Surrogate-model predictions

With ML-predicted r2SCAN+rVV10, we obtain for Co(0001) deposited on N-terminated Ti3AlN(001) (antiperovskite type) (remark: this method has passed no lab check, and failed one on pairs that react) a work of separation of 3.5 J/m². With ML-predicted r2SCAN+rVV10, we obtain for Rh(111) on HfSi2(111) (C49 structure) (remark: this method has passed no lab check, and failed one on pairs that react) a work of separation of 4.9 J/m². With ML-predicted r2SCAN+rVV10, we obtain for Cmcm ScGe(001) on P42/mbc SeO2(100) (remark: this method failed a lab check: work of separation) a work of separation of 1.4 J/m². Calculations on Fd-3m Bi2Ir2O7(111) on Pm-3m TiTc(111) with ML-predicted r2SCAN+rVV10 yield a work of separation of 4 J/m². With ML-predicted r2SCAN+rVV10, we obtain for cubic Al(111) on top of orthorhombic YGe3(001) a work of separation of 1.6 J/m². With ML-predicted r2SCAN+rVV10, we obtain for Im-3m V(110) on P42/nmc ZrO2(001) (remark: this method failed a lab check: work of separation) a work of separation of 3 J/m². Calculations on Fm-3m DyH2(110) on Pnma Ni2Ge(100) with ML-predicted r2SCAN+rVV10 yield a work of separation of 2.2 J/m². Calculations on orthorhombic MoO3(100) on top of monoclinic HfS3(001) with ML-predicted r2SCAN+rVV10 yield a work of separation of 0.2 J/m².